orthorhombic CoSi3Tm (110) (Cmmm) was studied in ML-r²SCAN, where its vacuum work function equals 4.1 eV. Within ML-r²SCAN, orthorhombic Au21CaLa7Sr2 (011) (Cccm) is found to have a vacuum work function of 3.4 eV. Within ML-r²SCAN, tetragonal Ir4Pb10Sn5 (110) (P4/mbm) is found to have a vacuum work function of 4.0 eV. tetragonal As2Au3Sn (001) (I4/mmm) was studied in ML-r²SCAN, where its vacuum work function equals 4.6 eV.